Surrogate-model predictions

compound; space group; system; method; remark; result
α-Al2O3; -; Ge occupying one Al site and the Mn interstitial on neighbouring sites; ML-HSE06; shallow levels aren't counted; ε(+3/+2) above the valence band maximum 2.85 eV
monoclinic ZrO2; P21/c; complex of a Ta atom occupying a Zr site and a Cl_i interstitial; ML-predicted HSE06; shallow levels aren't counted; energy of the +1/0 transition above the valence band top 3.3 eV
monoclinic HfO2; P21/c; Cr at an interstitial site directly beside Si on the Hf sublattice; ML-HSE06; shallow levels aren't counted; location of ε(+1/0) above the valence band edge 3.7 eV